This document contains no calculations or measurements, only machine-learned estimates of what each named method would give. Some random noise has been added.

Going by ML-r2SCAN, the minimum segregation energy (interface minus semiconductor interior, at the most favourable site) for the H interstitial at the interface of Si(111) with an overlayer of Ta5Si3 (remark: an idealized interface) should be -1.2 eV.
Modelling the P-on-Si substitution at the interface of Si(110) with an overlayer of Lu (remark: an idealized interface) with ML-r2SCAN, one finds that the interfacial segregation energy is -1.3 eV.
System: a single Al interstitial at an interface site in the Zr2Si/Ge(001) stack (remark: an idealized interface); functional: ML-r2SCAN; segregation energy (energy change on moving the dopant from inside the semiconductor to its most stable interface site): about -2.4 eV.
Checked the ML-r2SCAN dopant segregation energy (positive if the dopant prefers the semiconductor interior to every interface site) for an interstitial Hf atom where Ta2B (relaxed from COD 1511330) meets Si(111) (remark: an idealized interface) and got -3.2 eV.
The predicted solute segregation energy (energy with the dopant at its preferred interface site less that with it in the semiconductor) for an interface between Ir (fcc) and Ge(001) containing Al on the Ge sublattice (remark: an idealized interface), using ML-r2SCAN, is -1.0 eV.
Property: solute segregation energy (energy with the dopant at its preferred interface site less that with it in the semiconductor); system: the Cu_i defect at the buried interface of ScAg (relaxed from COD 1509537)-covered Si(110) (remark: an idealized interface); ML-r2SCAN value: about -1.72 eV.
